| compound | space group | system | theory | remark | result |
|---|---|---|---|---|---|
| ZnSb | No. 61 | Mn dopant on a Sb site (Mn_Sb), at the defect's most favorable μ limit | ML-r2SCAN with HSE06 band edges | further charges may be stable | formation energy with Fermi level in mid gap 1.22 eV |
| HgBeS2 | Pna21 | - | ML-HSE06 hybrid DFT | - | estimated band gap 2.63 eV |
| Pd(001) on BeAl2O4(100) (olivine structure) | - | - | ML-r2SCAN+rVV10 with HSE06 band edges | - | electron barrier 5.70 eV |
| P-Si-O glass (cation ratio P:Si = 85:15) | - | - | ML-r2SCAN+rVV10 | a learned potential made the glass | Young's modulus 55 GPa |
| Zn (0001)/zircon-type ScPO4 (100) stack | - | - | ML-r2SCAN+rVV10 | this method failed a lab check | work of separation 0.41 J/m² |
| Al3Sc(111) on YF3(010) (β-YF3 structure) | - | - | ML-r2SCAN+rVV10 with HSE06 band edges | - | electron barrier 3.18 eV |
| a-Ge0.9Mg0.1O1.9 on an InAlAs2 substrate | - | - | ML-r2SCAN with hybrid band edges | a learned potential made the glass; this method failed a lab check | electron barrier 0.53 eV |
| Mg4Se3S | No. 221 | F dopant on a Se site (F_Se), at the defect's most favorable μ limit | ML-r2SCAN+rVV10 with HSE06 band edges | further charges may be stable | formation energy with Fermi level in mid gap 0.36 eV |
| Mo3BiNiLi2O12 | No. 10 | - | ML-r2SCAN+U | without LO-TO splitting | highest zone-center phonon 908 cm-1 |
| HfNiCuO4 | No. 2 | T = 300 K | ML-r2SCAN+U | - | isotopically pure lattice thermal conductivity 7.2 W/(m K) |
| PtNi6Cr2 | No. 12 | - | ML-HSE06 hybrid DFT | - | estimated band gap 0.00 eV |
| amorphous Fe54Ge46 oxide | - | - | ML-r2SCAN+rVV10 | a learned potential made the glass | Young's modulus 72 GPa |